Surrogate-model predictions

With surrogate r2SCAN+rVV10, we obtain for Se (10-10)/YTaO4 (001) an ideal work of separation (W_sep) of 0.38 J m-2.
Calculations on SrPd2 (100)/Cr3C2 (001) with surrogate r2SCAN+rVV10 yield an ideal work of separation (W_sep) of 2.93 J m-2.
With surrogate r2SCAN+rVV10, we obtain for P63/mcm Hf5Si3(10-11) on Fm-3m Li2S(110) (remark: this method failed a lab check: work of separation) an ideal work of separation (W_sep) of 1.18 J m-2.
With surrogate r2SCAN+rVV10, we obtain for Sr-ended SrHfO3 (101) covered by Zn (0001) (remark: this method failed a lab check: a work of adhesion's change between two substrates) a separation work of 0.91 J m-2.
Calculations on Pm-3m YPd3(100) on Pm-3m SrMg(100) with surrogate r2SCAN+rVV10 yield an ideal work of separation (W_sep) of 3.32 J m-2.
Calculations on Pnma Ir2Si(100) on Cmcm VB(001) with surrogate r2SCAN+rVV10 yield an ideal work of separation (W_sep) of 5.2 J m-2.
With surrogate r2SCAN+rVV10, we obtain for ZrIr3 (100)/BaB2Se6 (001) (remark: this method failed a lab check: work of separation) an ideal work of separation (W_sep) of 2.48 J m-2.
With surrogate r2SCAN+rVV10, we obtain for KTbS2 (0001)/Cs2O (0001) an ideal work of separation (W_sep) of 0.46 J m-2.
Calculations on P-3m1 Ti2O(0001) on I-42d CuBSe2(110) with surrogate r2SCAN+rVV10 (remark: this method failed a lab check: work of separation) yield an ideal work of separation (W_sep) of 2.9 J m-2.
With surrogate r2SCAN+rVV10, we obtain for Sb2S3 (100)/KMgF3 (110) an ideal work of separation (W_sep) of 0.39 J m-2.
With surrogate r2SCAN+rVV10, we obtain for NbPd3 (001)/TmMg (110) an ideal work of separation (W_sep) of 3.79 J m-2.
Calculations on Nb5Te4 (110)/FeF2 (101) with surrogate r2SCAN+rVV10 (remark: this method failed a lab check: work of separation) yield an ideal work of separation (W_sep) of 1 J m-2.
Calculations on HfSiS (001)/Ni3Si (111) with surrogate r2SCAN+rVV10 yield an ideal work of separation (W_sep) of 1.36 J m-2.
Calculations on Co2MnGa (100)/Sc2C (0001) with surrogate r2SCAN+rVV10 yield an ideal work of separation (W_sep) of 3.81 J m-2.
Calculations on Pm-3m LaPd3(111) on P-3c1 Mg4Ta2O9(0001) with surrogate r2SCAN+rVV10 (remark: this method failed a lab check: work of separation) yield an ideal work of separation (W_sep) of 1.27 J m-2.
Calculations on FeNi3 (110)/Sr2NBr (10-14) with surrogate r2SCAN+rVV10 (remark: this method failed a lab check: work of separation) yield an ideal work of separation (W_sep) of 1.15 J m-2.
With surrogate r2SCAN+rVV10, we obtain for Pbam Ru5Si3(110) on Pm-3m ScRh3(110) an ideal work of separation (W_sep) of 4.95 J m-2.
Calculations on BiO2 (100)/Ba2MgWO6 (111) with surrogate r2SCAN+rVV10 yield an ideal work of separation (W_sep) of 1.52 J m-2.
Calculations on LaSe (100)/PtGeSe (100) with surrogate r2SCAN+rVV10 (remark: this method failed a lab check: work of separation) yield an ideal work of separation (W_sep) of 2.04 J m-2.
With surrogate r2SCAN+rVV10, we obtain for Pb (111)/Cu (100) an ideal work of separation (W_sep) of 1.98 J m-2.
With surrogate r2SCAN+rVV10, we obtain for Pnma SrCO3(001) on R-3m RbHoSe2(10-14) an ideal work of separation (W_sep) of 0.51 J m-2.
With surrogate r2SCAN+rVV10, we obtain for NbGa3 (101)/LaBr3 (11-20) (remark: this method failed a lab check: work of separation) an ideal work of separation (W_sep) of 0.48 J m-2.
With surrogate r2SCAN+rVV10, we obtain for R-3m SrZrN2(10-14) on P-3m1 La2O2S(0001) an ideal work of separation (W_sep) of 1.04 J m-2.
With surrogate r2SCAN+rVV10, we obtain for TaNi2 (001)/KCl (100) (remark: this method failed a lab check: work of separation) an ideal work of separation (W_sep) of 0.49 J m-2.
Calculations on RuAl (111)/TbAsO4 (100) with surrogate r2SCAN+rVV10 (remark: this method failed a lab check: work of separation) yield an ideal work of separation (W_sep) of 1.38 J m-2.
Calculations on FeAs2 (101)/Cu3TaTe4 (100) with surrogate r2SCAN+rVV10 yield an ideal work of separation (W_sep) of 1.01 J m-2.
Calculations on YRh2 (100)/GeAsSe (001) with surrogate r2SCAN+rVV10 (remark: this method failed a lab check: work of separation) yield an ideal work of separation (W_sep) of 1.71 J m-2.
With surrogate r2SCAN+rVV10, we obtain for HgIn (11-20)/CuS2 (110) an ideal work of separation (W_sep) of 1.04 J m-2.
With surrogate r2SCAN+rVV10, we obtain for Fd-3m HfW2(110) on R-3c Cr2O3(01-12) (remark: this method failed a lab check: work of separation) an ideal work of separation (W_sep) of 3.2 J m-2.
Calculations on LiYF4 (112) covered by TiN (001) with surrogate r2SCAN+rVV10 (remark: this method failed a lab check: a work of adhesion's change between two substrates) yield a separation work of 1.02 J m-2.
With surrogate r2SCAN+rVV10, we obtain for KI (100)/SrZn2P2 (0001) an ideal work of separation (W_sep) of 0.36 J m-2.
Calculations on CoGe (001)/tetragonal YSi2 (103) with surrogate r2SCAN+rVV10 yield an ideal work of separation (W_sep) of 3.18 J m-2.